Machine-learning estimates, not calculations

B (11-20) deposited on CaMg2As2 (10-11) was studied in ML-r²SCAN+rVV10, where its work of separation equals 1.34 J/m².
Within ML-r²SCAN+rVV10, Ti2GaN (0001) deposited on SrTl (111) is found to have a work of separation of 2.63 J/m².
KSmS2 (10-14) deposited on SnO2 (101) was studied in ML-r²SCAN+rVV10, where its work of separation equals 0.98 J/m².
Within ML-r²SCAN+rVV10, Ir (111) deposited on PdAs2 (111) is found to have a work of separation of 3.62 J/m².
Sb (0001) on top of CuAl2-structured Ta2Si (112) was studied in ML-r²SCAN+rVV10 (remark: this method has passed no lab check, and failed one on pairs that react), where its work of separation equals 1.58 J/m².
SrSe (100) deposited on Lu2O3 (100) was studied in ML-r²SCAN+rVV10, where its work of separation equals 0.88 J/m².
Pnnm CrB4(001) on P63/mmc Co(10-10) was studied in ML-r²SCAN+rVV10, where its work of separation equals 4.41 J/m².
NbIr (110) deposited on CoAsS (010) was studied in ML-r²SCAN+rVV10 (remark: this method failed a lab check: work of separation), where its work of separation equals 3.37 J/m².
SmRh (110) deposited on ZrW2 (110) was studied in ML-r²SCAN+rVV10, where its work of separation equals 3.9 J/m².
Within ML-r²SCAN+rVV10, CoGa (110) deposited on BaTiF6 (11-20) (remark: this method failed a lab check: work of separation) is found to have a work of separation of 0.39 J/m².
Within ML-r²SCAN+rVV10, Nb2GaC (0001) deposited on PtCoO2 (01-12) is found to have a work of separation of 4.24 J/m².
C2/m Ni3Sn4(100) on P-62m Pt2Ge(10-10) was studied in ML-r²SCAN+rVV10, where its work of separation equals 2.93 J/m².